Note: every value here is a machine-learned estimate of the named method's result; none was calculated or measured. Some random noise has been added.

With exchange and correlation described by estimated HSE06, the total binding energy (neutral cluster relative to all its separate neutral parts, positive if bound) for a vacancy decorated with one P and one N on adjacent substitutional sites in diamond-cubic Ge (Fd-3m) is about 3.08 eV.
For a dopant-vacancy complex of composition CIn2V in Si (silicon) (remark: all defects neutral), the estimated HSE06 total vacancy-dopant binding energy is 4.07 eV.
Estimated HSE06 binding energy E_b (neutral pair from neutral constituents, positive = bound) for B at an interstitial site adjacent to Pt at a substitutional site in diamond cubic Si (#227): about 2.18 eV.
For Nb at an interstitial site added to the vacancy-centred P4V cluster in Si (remark: all defects neutral), estimated HSE06 gives the interstitial-to-cluster binding energy as about 1.92 eV.
Property: sequential binding energy (energy with which the preformed neutral cluster holds one further neutral interstitial); system: an extra Ta atom between lattice sites trapped by a single BeV defect in diamond cubic Si (Fd-3m); estimated HSE06 value: about 3.17 eV.
Property: binding energy of the complex (neutral defects, energy released on pairing); system: the (Pt_i + Nb_Ge) complex in zinc blende GeSi (F-43m, ordered alloy phase); estimated HSE06 value: 2.58 eV.
The estimated HSE06 functional places the vacancy-dopant cluster binding energy (amount by which the neutral cluster lies below all its isolated neutral parts) for a dopant-vacancy complex of composition In2Ga2V in elemental silicon at 6.1 eV.
As for a cluster of two Be and two B substituted next to a vacancy in Ge, the cluster binding energy (isolated neutral vacancy and dopants minus the neutral cluster) with estimated HSE06 comes out at about 1.3 eV.
In the case of a P dopant on a Si site neighboring the F interstitial in zinc blende Si0.5Ge0.5 (chemically ordered alloy), the pair binding energy (neutral defects, energy released on pairing) from estimated HSE06 is 1.2 eV.
Result for the In3TeV cluster in diamond-cubic Ge (Fd-3m), estimated HSE06 level, total neutral-cluster binding energy: 5.2 eV.
